ZrZn3 [P63/mmc]
functional: ML-DFT-r2SCAN
energy of formation: -0.3 eV per atom

Bi1 H2 Sb3 Ti8 [C2/m]
functional: ML-DFT-PBEsol
predicted band gap: 0.0 eV

Ba1 Ir1 Se3 [P2_1/c], neutral Ir vacancy, Ir-rich
functional: ML-DFT-r2SCAN
defect formation energy: 0.8 eV

In0.625Ga0.375As0.25P0.75/InP on InP(110)
functional: ML-HSE06 + spin-orbit coupling
remark: this method failed a lab check
hole barrier from the first layer into the second: 0.2 eV

As6 Co6 O31 Sr5 W2 [Pm]
functional: ML-r2SCAN+U and HSE06
electronic permittivity: 3.5

amorphous Co79Si21
functional: ML-DFT-r2SCAN
remark: a learned potential made the glass
density: 8.0 g/cm³

Al1 Ga1 Pd2 [P4/mmm]
functional: ML-DFT-r2SCAN
bulk modulus: 165 GPa

Cd1 Cs1 Te3 Y1 [Cmcm]
functional: ML-r2SCAN+rVV10
remark: without LO-TO splitting
top optical phonon: 179 cm⁻¹